Surrogate-model predictions

At the ML-predicted r2SCAN+rVV10 level, the PrCd (100)/Ru5Si3 (010) interface shows a work of separation of 3.81 J/m².

At the ML-predicted r2SCAN+rVV10 level, Pm-3m FeCo(110) on I-42d CuInS2(101) (remark: this method failed a lab check: work of separation) shows a work of separation of 2.12 J/m².

At the ML-predicted r2SCAN+rVV10 level, R-3 ZnTiO3(10-14) on I4/mmm Sr3Ti2O7(001) shows a work of separation of 1.12 J/m².

At the ML-predicted r2SCAN+rVV10 level, P-6m2 LiPd(10-10) on I-42d CuBSe2(101) (remark: this method failed a lab check: work of separation) shows a work of separation of 1.82 J/m².

According to ML-predicted r2SCAN+rVV10, the AlB2 (10-12)/PdCu3 (110) interface has a work of separation of 3.38 J/m².

At the ML-predicted r2SCAN+rVV10 level, P4/mmm TiAl(001) on Fm-3m Ca(111) shows a work of separation of 1.92 J/m².

At the ML-predicted r2SCAN+rVV10 level, the Tb (10-10)/Mg2Si (111) interface (remark: this method failed a lab check: work of separation) shows a work of separation of 1.7 J/m².

According to ML-predicted r2SCAN+rVV10, R-3m CuCrO2(1-102) on F-43m AlAs(110) has a work of separation of 0.91 J/m².